Calculated results with some random noise added

With approximate HSE06, we obtain for the nearest-neighbour configuration of the Sn_Si substitutional defect and interstitial C in diamond cubic Si a binding energy when E_F lies at the conduction band's bottom of 0.11 eV. Calculations on substitutional Mg on the Zr sublattice paired with Ti replacing a Zr atom in m-ZrO2 with approximate HSE06 yield a reaction energy gain for Mg_Zr(-2) + Ti_Zr(-1) → Mg_Zr–Ti_Zr(-3) of -0.25 eV. Calculations on the As-on-N substitution paired with substitutional Cd on the Ga site at nearest-neighbour distance in wurtzite GaN with approximate HSE06 (remark: As_N–Cd_Ga(+3) can rearrange into a lower defect; As_N–Cd_Ga can rearrange into a lower defect) yield a Fermi-level-dependent binding energy at the valence band's top of 1.6 eV. Calculations on N on O's site next to interstitial F in monoclinic HfO2 with approximate HSE06 (remark: N_O–F_i(+4) can rearrange into a lower defect; the host may rearrange around N_O–F_i(+4); N_O–F_i(+3) can rearrange into a lower defect; the host may rearrange around N_O–F_i(+3); N_O–F_i can rearrange into a lower defect) yield an energy of the +4/+3 transition above the valence band top of 0.62 eV. Calculations on the Sn_Zn-V_Zn pair in wurtzite ZnO in P63mc with approximate HSE06 yield a transition level above valence band (+1/0) of 0.67 eV. With approximate HSE06, we obtain for the C_N-V_N complex in Si2N2O in Cmc21 (remark: C_N–v_N(0) can rearrange into a lower defect; C_N–v_N can rearrange into a lower defect; v_N(0) can rearrange into a lower defect; v_N can rearrange into a lower defect) a binding energy for all-neutral constituents of 1.23 eV. With approximate HSE06, we obtain for the F-on-O substitution and a vacant O site on neighbouring sites in cubic Sc2O3 a transition level above valence band (+3/+2) of 3.38 eV.